Estimates, from a fitted model

# ML-estimated thermal conductivity [W/m·K]; ML-estimated rigidity modulus [GPa]
Y$_{0.32}$Yb$_{1.68}$Si$_{2}$O$_{7}$: 4.05, 66
Cu$_{0.88}$Ag$_{0.075}$Tl$_{0.025}$InTe$_{2}$: 2.35, 18.6
AlSe: 14.3, 18.1
Ni$_{0.382}$Fe$_{2.4776}$Cu$_{0.1304}$O$_{4}$: 7.2, 64
Ta$_{2}$TeSe$_{6}$ [#12]: 2.61, 24.0
LaO$_{0.26}$F$_{0.74}$BiS$_{2}$: 1.22, 30.7
BaCdP$_{2}$: 1.68, 29.6
Sr$_{2}$YInF$_{10}$: 1.24, 34.3